These calculated values have been blurred a little, so none is exact.

[approximate r2SCAN+rVV10] The unrelaxed work of separation for a Re(0001) contact to 1L-BiOBr is 0.83 J/m².
For a P–O defect pair (P_Si–O_i) in beta-trisilicon tetranitride, we find the approximate HSE binding energy (positive if they attract) (between neutral defects) to be 2.9 eV.
Modelling Se in place of As or P at the interface of In0.5Ga0.5As on InP(001) (1.43×10¹⁴ per cm²) with approximate HSE, one finds that the segregation energy (from the interior of In0.5Ga0.5As) is about -0.07 eV.
Density functional theory with approximate r2SCAN (VASP, unrelaxed, k points: 2, spin orbit: False) puts the segregation energy from the bulk for the indium impurity occupying silicon site 4 in plane 3, surrounded by 4 Si, at an amorphous Ti0.33Si0.67 contact on silicon (sample 2) at about -1.1 eV.
Next is a Ge–vacancy defect pair (Ge_Zr–V_Zr) in monoclinic zirconium(IV) oxide (P21/c) (remark: the host may rearrange around Ge_Zr–v_Zr(-2); Ge_Zr–v_Zr(-4) may not be converged), where approximate HSE puts the transition level above valence band (-2/-4) at about 2.18 eV.
The table lists the approximate r2SCAN+rVV10 with HSE06 band edges hole barrier from the lower sheet into the upper for the 2D heterostructure MoSi2N4/WSTe (remark: this method failed a lab check: barrier for holes) as 1.33 eV.
The approximate HSE prediction for the binding energy (positive if they attract) (Mn_Ga(+2) + v_N(+1) → Mn_Ga–v_N(+3)) of a Mn–vacancy defect pair (Mn_Ga–V_N) in wurtzite gallium mononitride (P63mc) is 0.0 eV.
In this work, the segregation energy from the bulk for substitutional B on Si site 4 (3 Ti and 3 Si neighbors) in layer 2 of the a-Ti0.50Si0.50/Si interface (sample 14) at the approximate r2SCAN (Ansatz, unrelaxed) level is about -0.83 eV.
Next is N interstitial migration in elemental ruthenium (P63/mmc, hcp), where approximate r²SCAN puts the upper bound on the migration barrier (in all three dimensions) at about 1.5 eV.
Method: approximate HSE; property: migration barrier (in all three dimensions); structure: Pt migration by the interstitial mechanism in Y2O3 (Ia-3, bixbyite, charge 0); value: 1.77 eV.
Checked the approximate HSE binding energy (positive if they attract) (between neutral defects) for Zn on In's site next to interstitial H in bixbyite In2O3 (Ia-3) and got about 2.6 eV.
The approximate r²SCAN number for the segregation energy at the deepest site of a solid solution of rhodium in titanium at a temperature of 800 K is -0.8 eV.
The segregation energy (from the interior of GaAs) that approximate HSE assigns to Al- or Ga-site Sn at the Al0.5Ga0.5As-on-GaAs(001) interface (1.56 × 10¹⁴ atoms per square centimeter) is -0.1 eV.
Based on approximate HSE, the metastable transition level below conduction band (+2/+1) for a Ta–vacancy defect pair (Ta_Sn–V_O) in tetragonal rutile tin(IV) oxide is estimated at 0.64 eV.
We consider a Ta–vacancy defect pair (Ta_Hf–V_O) in ordered Hf0.5Zr0.5O2 (Pc, ordered alloy phase) (remark: some electrons of Ta_Hf–v_O(-5) may be the host's own; Ta_Hf–v_O(-5) may not be converged), for which the approximate HSE metastable transition level below conduction band (-4/-5) is 0.3 eV.
